Machine-learning estimates, not calculations

formula	functional	ideal work of separation [J/m2]
P42/mnm RuO2(101) on Pm-3m ThRh3(110)	ML-predicted r²SCAN+rVV10	3.28
R-3m LiPb(10-11) on Pbcn W2C(010)	ML-predicted r²SCAN+rVV10	2.62